Output of a DFT surrogate for possibly hypothetical materials

With ML-HSE06, we obtain for an O interstitial (O_i) in Sc7LaO12 in C2/c, No. 15 (remark: further charges may be stable) a donor level (0/+) above Ev of 0.7 eV.
With ML-r2SCAN with HSE06 band edges, we obtain for S vacancy in KCu4AsS4 in P21 (remark: further charges may be stable) a donor level (0/+) above Ev of 0.6 eV.
Calculations on Dy on the Cd site (DyCd) in SnCdP2 in I-42d, No. 122 with ML-HSE06 (remark: further charges may be stable; 4f levels left out) yield a donor level (0/+) above Ev of 1.2 eV.
With ML-HSE06, we obtain for a vacant Ce site (VCe) in Sc2CeLi2Se6 in C2/m, No. 12 (remark: further charges may be stable) a donor level (0/+) above Ev of 0.6 eV.